At the ML-r2SCAN meta-GGA level, ZnH [P6₃mc, #186] shows an average electron effective mass of 0.267 mₑ.